Ba8InGa2 in Imm2, (1 3 2)-oriented surface | ML-BEEF-vdW, on RPBE's structures | BEEF-vdW-computed energy of adsorption for CO: -1.21 eV
Co3Au8 in C2/m, (3 1 -2)-oriented surface | ML-RPBE | ΔE_N (RPBE): 1.06 eV
CoPt5 in Amm2, (1 2 2)-oriented surface | an ML model of the study of adsorption in HSE06+D4 (starting from r2SCAN's structures) | energy of adsorption of hydrogen from D4-corrected HSE06: -0.76 eV
Sc3Mn7B2 in R-3m, (10-17)-oriented surface | an ML model of the study of adsorption in HSE06+D4 (starting from r2SCAN's structures) | energy of adsorption of oxygen from D4-corrected HSE06: -2.89 eV
Pb3O2(OH)Cl in Pmc21, (140) surface | an ML model of the study of adsorption in HSE06+D4 (starting from r2SCAN's structures) | energy of adsorption of CO from the D4-corrected HSE06 hybrid functional: -0.27 eV
Ba4Bi6As2Pd3Rh in Cmcm, (0 1 0)-oriented surface | ML-BEEF-vdW, on RPBE's structures | BEEF-vdW-computed energy of adsorption for COOH: -0.69 eV
PtTiO4 in P2/m, (1 0 -1)-oriented surface | ML-r²SCAN | CO adsorption energy (r2SCAN): -1.77 eV
LaCu2 in Fd-3m, (1 0 0)-oriented surface | an ML model of the study of adsorption in HSE06 (starting from r2SCAN's structures) | ΔE_ads(HCOO) at the HSE06 level: -3.37 eV
NdAlO3 in Pnma, (1 2 1)-oriented surface | an ML model of the study of adsorption in HSE06 (starting from r2SCAN's structures) | adsorption energy E_ads of N at the HSE06 level: 2.21 eV
BaSr2O3 in Pmmn, (1 0 0)-oriented surface | ML-r²SCAN | r²SCAN adsorption energy of N: 2.23 eV
La2CoNi2As3 in P-1, (0 0 1)-oriented surface | ML-r²SCAN | r²SCAN adsorption energy of O: -1.31 eV
VCu2 in Cmme, (0 1 0)-oriented surface | ML-RPBE | ΔE_C (RPBE): 3.03 eV
CaPd4C2 in I4/mcm, (1 0 0)-oriented surface | an ML model of the study of adsorption in HSE06+D4 (starting from r2SCAN's structures) | energy of adsorption of sulfur from D4-corrected HSE06: -2.06 eV
Er2Rh3Ga5 in Ibam, (130) surface | ML-RPBE | energy of adsorption of OH (GGA-RPBE): -1.08 eV
Ca6Si3AgSnP9 in P1, (011) surface | an ML model of the study of adsorption in HSE06+D4 (starting from r2SCAN's structures) | energy of adsorption of hydrogen from D4-corrected HSE06: -0.29 eV
Cu2SnTeAs2 in Imm2, (1 0 1)-oriented surface | ML-RPBE | ΔE_O (RPBE): 1.04 eV
Pd3Ni8 in R-3, (10-11)-oriented surface | ML-RPBE | energy of adsorption of OOH (GGA-RPBE): 3.33 eV
AgV2Ga in P-4, (1 1 2)-oriented surface | ML-BEEF-vdW, on RPBE's structures | N adsorption energy (BEEF-vdW): -1.74 eV
TbPd5Ge2 in I4/mmm, (1 1 4)-oriented surface | ML-RPBE | ΔE_O (RPBE): 0.19 eV
Ni3CrSn4 in I4/mmm, (1 0 0)-oriented surface | ML-r²SCAN | H2O adsorption energy (r2SCAN): -0.50 eV
Sc2Mg2N in R-3m, (10-17)-oriented surface | an ML model of the study of adsorption in HSE06+D4 (starting from r2SCAN's structures) | energy of adsorption of hydrogen from D4-corrected HSE06: -1.10 eV
U4Mn7Ru in P1, (0 1 1)-oriented surface | ML-r²SCAN | r²SCAN adsorption energy of H: -0.80 eV
Ta4CuC3 in P63/mmc, (0001)-oriented surface | an ML model of the study of adsorption in HSE06 (starting from r2SCAN's structures) | adsorption energy E_ads of S at the HSE06 level: -3.31 eV
As8GaC4 in C2/m, (2 0 -3)-oriented surface | ML-RPBE | ΔE_C (RPBE): 3.80 eV